Estimates, from a fitted model

Columns: ML-estimated enthalpy of formation [eV/atom]; ML-estimated thermal conductivity [W/(cm K)]; ML-estimated Debye temperature [kelvin]
CuSi2 (Fddd, #70): -0.01 0.189 473
Lu2W2O9 (P1, #1): -2.95 0.0287 350
LiRh3: -0.11 0.54 398
NiGeO3 (P2_12_12_1, #19): -1.71 0.072 559
Li3C (Fm-3m, #225): -0.06 0.193 545
SrTiPbO5: -2.50 0.0196 377
DyAgS2: -1.52 0.0102 224
NdZn3: -0.40 0.168 285
Eu4I5: -1.66 0.0083 132
SbBr4: -0.54 0.0064 111
Ba3EuAl3As5P: -1.12 0.0130 240
Tc3Se7Cl7: -0.64 0.0161 174
LiNaO2: -1.52 0.0315 561
S2N: 0.40 0.0460 198
Fe4Pd11: -0.15 0.53 324
GdBi2O4F: -2.35 0.0157 293
Re3Rh5: -0.16 0.55 454
Sc4N3: -1.87 0.312 647
TeRuO4: -1.13 0.0299 347
gallane (GaH3): 0.17 0.060 257
NaReWS6: -0.64 0.0295 207
NbCu0.35Al1.65: -0.44 0.201 490
Fm-3m LaO: -3.13 0.425 355
cesium tungstate (Cs2WO4): -2.35 0.0113 155
Tm2Al17 (R-3m, #166): -0.21 0.379 428
AlLi3Sb2: -0.56 0.0462 315
ErTiNbO6: -3.36 0.0216 481
TaZrPd2: -0.55 0.174 213
Al2Ga2FeAgO8: -2.36 0.0353 545
Ca2Pd3O8 (R-3m, #166): -1.43 0.071 413
Ba4SiN4: -1.01 0.0118 224
EuSnCl6: -1.77 0.0100 164